According to ML-r2SCAN+rVV10, a-In–Sn–Ge–O (15.1 at.% In, 12.9 at.% Sn, 7.9 at.% Ge and 64.2 at.% O) (remark: a learned potential made the glass) has an E of 107 GPa.
According to ML-r2SCAN+rVV10, a-Zr–Ta–Al–Hf–O (17.9 at.% Zr, 6 at.% Ta, 5 at.% Al, 4.3 at.% Hf and 66.8 at.% O) (remark: a learned potential made the glass) has an E of 133 GPa.
According to ML-r²SCAN, amorphous Fe38Co38B18P6 (remark: a learned potential made the glass; the modulus is about 15% above a fully relaxed glass's) has an E of 174 GPa.
At the ML-r2SCAN+rVV10 level, a-Ti–B–Hf–O (22.1 at.% Ti, 10.2 at.% B, 2.8 at.% Hf and 65 at.% O) (remark: a learned potential made the glass) shows an E of 103 GPa.